ZnZr(PO$_{4}$)$_{2}$ (P$\bar{1}$, no. 2) | ML-r2SCAN | average elastic wave velocity v$_{m}$: 3.85 km/s
AcAsO$_{4}$ (P2$_{1}$/c, no. 14) | ML-r2SCAN | m*$_{DOS}$ (electrons): 0.45 mₑ
Ba$_{3}$In$_{2}$WO$_{9}$ (Immm, no. 71) | ML-r2SCAN | volume: 14.6 A^3/atom
TaPd$_{5}$Zn$_{4}$ (C2/m, no. 12) | ML-r2SCAN | absorptive part of the interband relative permittivity at 0.5 eV: 78